| compound | functional | remark | result |
|---|---|---|---|
| F-43m CdS(100) on Pnnm RuP2(101) | ML-r²SCAN+rVV10 with HSE06 band edges | - | valence-band edge of CdS above that of RuP$_{2}$ -1.10 eV |
| P4/n SrBr2(001) on P21/m HfSe3(001) | ML-r²SCAN+rVV10 with HSE06 band edges | - | valence-band edge of SrBr$_{2}$ above that of HfSe$_{3}$ -1.12 eV |
| RbCaF$_{3}$(110) on top of rhombohedral Al$_{2}$O$_{3}$(01$\bar{1}$2) | ML-r²SCAN+rVV10 with HSE06 band edges | - | valence-band edge of RbCaF$_{3}$ above that of Al$_{2}$O$_{3}$ -2.42 eV |
| Ga$_{2}$AsP(100) [zincblende (110)] on top of RbHoSe$_{2}$(10$\bar{1}$4) | ML-r²SCAN+rVV10 with HSE06 band edges | 4f levels left out | valence-band edge of Ga$_{2}$AsP above that of RbHoSe$_{2}$ 0.67 eV |
| hexagonal MoS$_{2}$(0001) on top of Ge$_{2}$Sb$_{2}$Te$_{5}$(0001) | ML-r²SCAN+rVV10 with HSE06 band edges | - | valence-band edge of MoS$_{2}$ above that of Ge$_{2}$Sb$_{2}$Te$_{5}$ -0.91 eV |
| InGaO$_{3}$(0001) on top of rhombohedral MoS$_{2}$(0001) | ML-r²SCAN+rVV10 with HSE06 band edges | - | valence-band edge of InGaO$_{3}$ above that of MoS$_{2}$ -2.48 eV |
| BaCu$_{2}$Se$_{2}$(101) on top of tetragonal PbTiO$_{3}$(100) | ML-r²SCAN+rVV10 with HSE06 band edges | - | valence-band edge of BaCu$_{2}$Se$_{2}$ above that of PbTiO$_{3}$ 2.13 eV |
| ZnSiAs$_{2}$(110) on top of CaCd$_{2}$P$_{2}$(10$\bar{1}$1) | ML-r²SCAN+rVV10 with HSE06 band edges | - | valence-band edge of ZnSiAs$_{2}$ above that of CaCd$_{2}$P$_{2}$ -0.11 eV |
| RbO(001) on top of CoAl$_{2}$O$_{4}$(100) | ML-r²SCAN+rVV10 with HSE06 band edges | - | valence-band edge of RbO above that of CoAl$_{2}$O$_{4}$ 2.25 eV |
| Fm-3m Li2S(111) on Pna21 CdP2(010) | ML-r²SCAN+rVV10 with HSE06 band edges | - | valence-band edge of Li$_{2}$S above that of CdP$_{2}$ -1.62 eV |
| NaBr(100) on top of Bi$_{2}$TeO$_{6}$(110) | ML-r²SCAN+rVV10 with HSE06 band edges | - | valence-band edge of NaBr above that of Bi$_{2}$TeO$_{6}$ 0.30 eV |
| Ge(110) on top of GeAsSe(001) | ML-r²SCAN+rVV10 with HSE06 band edges | - | valence-band edge of Ge above that of GeAsSe 1.52 eV |
| Cu$_{2}$CdSnS$_{4}$(001) on top of InP(110) | ML-r²SCAN+rVV10 with HSE06 band edges | - | valence-band edge of Cu$_{2}$CdSnS$_{4}$ above that of InP 0.15 eV |
| Fm-3m AgCl(110) on R-3c Ga2O3(01-12) | ML-r²SCAN+rVV10 with HSE06 band edges | - | valence-band edge of AgCl above that of Ga$_{2}$O$_{3}$ 1.67 eV |
| BaS(100) on top of SiSe$_{2}$(100) | ML-r²SCAN+rVV10 with HSE06 band edges | - | valence-band edge of BaS above that of SiSe$_{2}$ 1.23 eV |
| PbClF(001) on top of Ba$_{2}$PCl(0001) | ML-r²SCAN+rVV10 with HSE06 band edges | - | valence-band edge of PbClF above that of Ba$_{2}$PCl -3.54 eV |
| LaP(100) on top of AgTcO$_{4}$(001) | ML-r²SCAN+rVV10 with HSE06 band edges | - | valence-band edge of LaP above that of AgTcO$_{4}$ 2.41 eV |
| YInO$_{3}$(11$\bar{2}$0) on top of LuN(100) | ML-r²SCAN+rVV10 with HSE06 band edges | - | valence-band edge of YInO$_{3}$ above that of LuN -2.60 eV |
| ScNiBi(110) on top of LiCl(100) | ML-r²SCAN+rVV10 with HSE06 band edges | - | valence-band edge of ScNiBi above that of LiCl 5.07 eV |
| trigonal Si$_{3}$N$_{4}$(10$\bar{1}$0) on top of RbTmO$_{2}$(10$\bar{1}$4) | ML-r²SCAN+rVV10 with HSE06 band edges | 4f levels left out | valence-band edge of Si$_{3}$N$_{4}$ above that of RbTmO$_{2}$ 0.82 eV |
| R-3m KPrO2(10-14) on Fm-3m Cs2PbCl6(100) | ML-r²SCAN+rVV10 with HSE06 band edges | 4f levels left out | valence-band edge of KPrO$_{2}$ above that of Cs$_{2}$PbCl$_{6}$ 1.29 eV |
| I4mm Pb2ZrTiO6(100) [perovskite (110)] on P63/mmc MoTe2(0001) | ML-r²SCAN+rVV10 with HSE06 band edges | - | valence-band edge of Pb$_{2}$ZrTiO$_{6}$ above that of MoTe$_{2}$ -1.19 eV |
| Sb$_{2}$S$_{3}$(100) on top of Zn$_{2}$SnO$_{4}$(001) [spinel (100)] | ML-r²SCAN+rVV10 with HSE06 band edges | - | valence-band edge of Sb$_{2}$S$_{3}$ above that of Zn$_{2}$SnO$_{4}$ 1.35 eV |
| NaCl(100) on top of ZnF$_{2}$(100) | ML-r²SCAN+rVV10 with HSE06 band edges | - | valence-band edge of NaCl above that of ZnF$_{2}$ 1.65 eV |